Estimates for ideal, clean interfaces

film of KNdS₂(101̄1) on SnSb₂Te₄(0001) / ML-r2SCAN+rVV10 / W_sep: 0.24 J m-2